{"formula": "Hf2Pd9Ag", "sg": "P4/mmm, tetragonal", "xc": "ML-r2SCAN meta-GGA", "figure of merit ρ_0λ [×10⁻¹⁶ Ω m²]": 17.1}
{"formula": "La10Ag5Ir2Rh3", "sg": "Amm2", "xc": "ML-r2SCAN meta-GGA", "figure of merit ρ_0λ [×10⁻¹⁶ Ω m²]": 25.1}
{"formula": "Ba6Sr8In5Ir3N5", "sg": "P4/mmm, tetragonal", "xc": "ML-r2SCAN+rVV10", "figure of merit ρ_0λ [×10⁻¹⁶ Ω m²]": 45.9}
{"formula": "CuCa2LaAu4", "sg": "R-3m", "xc": "ML-r2SCAN meta-GGA", "figure of merit ρ_0λ [×10⁻¹⁶ Ω m²]": 17.8}
{"formula": "PdAuIr6", "sg": "P-6m2, hexagonal", "xc": "ML-r2SCAN meta-GGA", "figure of merit ρ_0λ [×10⁻¹⁶ Ω m²]": 6.6}
{"formula": "La4RhZrCu2", "sg": "Pnnm, orthorhombic", "xc": "ML-r2SCAN meta-GGA", "figure of merit ρ_0λ [×10⁻¹⁶ Ω m²]": 23.6}
{"formula": "SrLaMg", "sg": "Cmcm, orthorhombic", "xc": "ML-r2SCAN meta-GGA", "figure of merit ρ_0λ [×10⁻¹⁶ Ω m²]": 27.3}
{"formula": "Ru6SnB2", "sg": "Immm, orthorhombic", "xc": "ML-r2SCAN meta-GGA", "figure of merit ρ_0λ [×10⁻¹⁶ Ω m²]": 13.9}